Estimated by a model fitted to DFT

We ran estimated HSE06 hybrid DFT on the vacancy–cobalt complex (v_N–Coᵢ) in aluminum nitride and found that its binding energy of the complex for v_N⁺ + Coᵢ⁺ → (v_N-Coᵢ)²⁺ (> 0 is attractive) is 0.18 eV.

We ran ML-HSE06 hybrid DFT on Si on C's site next to interstitial Ni in 4H-SiC (P63mc) and found that its binding energy of the complex for Si_C⁰ + Niᵢ⁻ → (Si_C-Niᵢ)⁻ (> 0 is attractive) is 0.48 eV.

We ran ML-HSE06 hybrid DFT on the gallium–niobium complex (GaAl–NbAl) in sapphire (aluminium oxide) and found that its binding energy of the complex for Fermi energy at the valence band edge (> 0 is attractive) is -0.13 eV.

When the lanthanum–selenium complex (LaZr–SeO) in ordered Hf₀.₅Zr₀.₅O₂ (Pc, monoclinic) (chemically ordered alloy) is calculated with ML-HSE06 hybrid DFT, the binding energy of the complex for La_Zr⁻ + Se_O²⁺ → (La_Zr-Se_O)⁺ (> 0 is attractive) is 0.75 eV.

When Ag on Si's site next to O on Si's site in diamond cubic Si (Fd-3m) is calculated with ML-predicted HSE06 hybrid DFT, the binding energy of the complex for Fermi energy at the valence band edge (> 0 is attractive) is 1.85 eV.

When F on Te's site next to P on Te's site in zinc-blende CdTe (F-43m) is calculated with ML-HSE06 hybrid DFT, the binding energy of the complex for F_Te⁺ + P_Te⁻ → (F_Te-P_Te)⁰ (> 0 is attractive) is 0.44 eV.

When the boron–carbon complex (B_In–Cᵢ) in bixbyite indium sesquioxide (Ia3̄, cubic) is calculated with ML-predicted HSE06 hybrid DFT, the binding energy of the complex for B_In⁰ + Cᵢ⁴⁺ → (B_In-Cᵢ)⁴⁺ (> 0 is attractive) is 2.31 eV.

When the lutetium–vacancy complex (LuHf–VHf) in o-hafnium dioxide (Pca2₁, orthorhombic) is calculated with ML-predicted HSE06 hybrid DFT, the binding energy of the complex for Lu_Hf⁻ + v_Hf⁴⁻ → (Lu_Hf-v_Hf)⁵⁻ (> 0 is attractive) is -0.48 eV.

We ran estimated HSE06 hybrid DFT on the vacancy–lithium complex (v_O–Liᵢ) in α-quartz silicon dioxide and found that its binding energy of the complex for v_O²⁺ + Liᵢ⁺ → (v_O-Liᵢ)³⁺ (> 0 is attractive) is -1.63 eV.

We ran ML-estimated HSE06 hybrid DFT on a native carbon interstitial neighboring the vanadium interstitial in cubic diamond (carbon) and found that its binding energy of the complex for Cᵢ⁰ + vanadiumᵢ²⁺ → (Cᵢ-vanadiumᵢ)²⁺ (> 0 is attractive) is 3.29 eV.

We ran estimated HSE06 hybrid DFT on the scandium–strontium complex (ScGa–SrGa) in gallium(III) nitride and found that its binding energy of the complex for Sc_Ga⁰ + Sr_Ga⁻ → (Sc_Ga-Sr_Ga)⁻ (> 0 is attractive) is 0.01 eV.

We ran ML-estimated HSE06 hybrid DFT on the gallium–zirconium complex (GaP–ZrIn) in indium(III) phosphide and found that its binding energy of the complex for neutral pair from neutral constituents (> 0 is attractive) is 1.16 eV.

When the molybdenum–hydrogen complex (Mo_Ti–Hᵢ) in rutile (titania) is calculated with ML-HSE06 hybrid DFT, the binding energy of the complex for Mo_Ti⁰ + Hᵢ⁺ → (Mo_Ti-Hᵢ)⁺ (> 0 is attractive) is 0.05 eV.

When the fluorine–niobium complex (FO–NbMg) in magnesia is calculated with estimated HSE06 hybrid DFT, the binding energy of the complex for F_O⁺ + Nb_Mg²⁺ → (F_O-Nb_Mg)³⁺ (> 0 is attractive) is -0.97 eV.

When interstitial lithium neighboring zinc-site boron in zincite (zinc oxide) is calculated with ML-predicted HSE06 hybrid DFT, the binding energy of the complex for B_Zn⁺ + Liᵢ⁺ → (B_Zn-Liᵢ)²⁺ (> 0 is attractive) is -0.22 eV.

When K on W's site next to Ti on W's site in 2H-WS2 (P63/mmc) is calculated with ML-predicted HSE06 hybrid DFT, the binding energy of the complex for K_W⁻ + Ti_W⁻ → (K_W-Ti_W)²⁻ (> 0 is attractive) is 0.68 eV.

When the iodine–strontium complex (IO–SrSi) in sinoite (disilicon dinitride oxide) is calculated with estimated HSE06 hybrid DFT, the binding energy of the complex for Fermi energy at the conduction band edge (> 0 is attractive) is 0.08 eV.

We ran ML-estimated HSE06 hybrid DFT on Hf on In's site next to N on As's site in CuAu-I ordered InGaAs2 (P-4m2) (an ordered alloy) and found that its binding energy of the complex for neutral pair from neutral constituents (> 0 is attractive) is 0.04 eV.

We ran ML-HSE06 hybrid DFT on Mg on B's site next to Na on B's site in h-BN (P63/mmc) and found that its binding energy of the complex for neutral pair from neutral constituents (> 0 is attractive) is 2.26 eV.

When Cd on Zr's site next to interstitial Mn in monoclinic ZrO2 (P21/c) is calculated with estimated HSE06 hybrid DFT, the binding energy of the complex for Cd_Zr⁻ + Mnᵢ⁴⁺ → (Cd_Zr-Mnᵢ)³⁺ (> 0 is attractive) is 1.7 eV.

When the fluorine–lanthanum complex (FO–LaSn) in rutile stannic oxide (P4₂/mnm, tetragonal) is calculated with ML-HSE06 hybrid DFT, the binding energy of the complex for F_O⁺ + La_Sn⁺ → (F_O-La_Sn)²⁺ (> 0 is attractive) is 0.37 eV.

When the iodine–phosphorus complex (IO–PHf) in hafnium orthosilicate (I4₁/amd, tetragonal) is calculated with ML-estimated HSE06 hybrid DFT, the binding energy of the complex for I_O⁺ + P_Hf⁻ → (I_O-P_Hf)⁰ (> 0 is attractive) is 1.93 eV.